compound; theory; remark; adhesion work (no more than twice the surface energy of the metal) [J m-2]
La(111) on N-ended TaN(10−12) (tungsten carbide structure); ML-r2SCAN+rVV10; this method failed a lab check; 1.64
interface between Sr(001) and IrO2(101); ML-r2SCAN+rVV10; this method failed a lab check; 0.92
Fe(110) on Sr-ended SrHfO3(101) (orthorhombic perovskite structure); ML-r2SCAN+rVV10; this method failed a lab check; 1.34
interface between Ni(111) and VN(001); ML-r2SCAN+rVV10; this method failed a lab check; 2.61
Rh(111) on MoSi2(101) (molybdenum disilicide structure); ML-r2SCAN+rVV10; this method failed a lab check; 4.85
interface between Na(110) and La2SiO5(−101); ML-r2SCAN+rVV10; this method failed a lab check; 0.51
interface between In(101) and NbSi2(0001); ML-r2SCAN+rVV10; this method failed a lab check; 1.02
interface between Nb(110) and C-terminated WC(0001); ML-r2SCAN+rVV10; this method failed a lab check; 4.79
interface between Sb(0001) and MgGa2O4(001); ML-r2SCAN+rVV10; this method failed a lab check; 0.333
Cu(001) on CaCO3(10−14) (calcite structure); ML-r2SCAN+rVV10; this method failed a lab check; 0.63
interface between Au(001) and C49-type TiSi2(010); ML-r2SCAN+rVV10; this method failed a lab check; 2.81
interface between Ca(001) and LiF(110); ML-r2SCAN+rVV10; this method failed a lab check; 0.489
Ni(001) on TiO2-ended SrTiO3(001) (cubic perovskite structure); ML-r2SCAN+rVV10; this method failed a lab check; 1.88
interface between Mo(110) and HfSiO4(100); ML-r2SCAN+rVV10; this method failed a lab check; 1.38
interface between Fe(110) and LiTaO3(11−20); ML-r2SCAN+rVV10; this method failed a lab check; 1.88
interface between Ir(001) and CaF2(110); ML-r2SCAN+rVV10; this method failed a lab check; 0.67
Ti(0001) on ZrO2(001) (baddeleyite structure); ML-r2SCAN+rVV10; this method failed a lab check; 3.06
interface between Li(110) and β-gallia-type Al2O3(100); ML-r2SCAN+rVV10; this method failed a lab check; 0.61
interface between V(110) and ZrSi2(111); ML-r2SCAN+rVV10; this method failed a lab check; 4.12
Bi(0001) on CaO(110) (rock salt structure); ML-r2SCAN+rVV10; this method failed a lab check; 0.58
interface between Hf(0001) and Li-terminated LiAlO2(101); ML-r2SCAN+rVV10; this method failed a lab check; 1.39
interface between Al(111) and Ta2C(01−12); ML-r2SCAN+rVV10; this method failed a lab check; 2.06
interface between Co(0001) and LaInO3(010); ML-r2SCAN+rVV10; this method failed a lab check; 2.36
Rh(111) on MgF2(100) (rutile structure); ML-r2SCAN+rVV10; this method failed a lab check; 0.448